Q: What does ML-r²SCAN+U give for BaSrMnWO6 in F-43m?
A: The bulk modulus is 138 GPa.